Within ML-r2SCAN, a (1-20) slab of CdBi<sub>3</sub>ClO<sub>5</sub> (space group P1, #1) is found to have an estimated band gap energy at the crystal face of 2.63 eV.